Surrogate-model predictions

crystal  method  W_sep [J m-2]
Zn (0001)/TiTe₂ (0001)  estimated r²SCAN+rVV10  0.6
P6222 TaGe2(10-10) on Pm-3m NdCd(100)  estimated r²SCAN+rVV10  2.96